Approximate values: calculated results with some random noise added.

In this work, the transition level above valence band (+2/+1) for a pair made of N incorporated on the O sublattice and the Zn self-interstitial (N_O–Zn_i) in wurtzite OZn at the approximate PBE0 level is about 1.1 eV.
For the transition level above valence band (+1/0) of substitutional Mg (MgC) in diamond (C), approximate HSE06 yields 1.37 eV.
The table lists the approximate r2SCAN transition level above valence band (0/-2) for a pair made of F incorporated on the O sublattice and interstitial H (F_O–H_i) in sinoite (N2OSi2) (remark: the host may rearrange around F_O–H_i(0)) as 4.45 eV.
In the case of a pair made of N incorporated on the O sublattice and Sr incorporated on the Hf sublattice (NO–SrHf) in HfO2 (Pca21), the transition level above valence band (-1/-2) from approximate r2SCAN is 2.1 eV.
Using approximate r2SCAN, we find that the transition level above valence band (0/-1) for N incorporated on the O sublattice (NO) in ferroelectric orthorhombic HfO2 is about 0.77 eV.
The approximate HSE06 prediction for the transition level above valence band (0/-1) of a pair made of Zr incorporated on the Hf sublattice and Zr incorporated on the Hf sublattice (ZrHf–ZrHf) in HfO2 (Pca21) is about 5.7 eV.
Question: For Si on C's site next to interstitial C in C (Fd-3m), what is the transition level above valence band (+1/0) in approximate r2SCAN? Answer: 0.43 eV.
For a pair made of Ti incorporated on the Hf sublattice and Y incorporated on the Hf sublattice (TiHf–YHf) in monoclinic HfO2 (P21/c) (remark: the host may rearrange around Ti_Hf–Y_Hf(+1)), approximate HSE06 gives the transition level above valence band (+1/0) as about 0.43 eV.
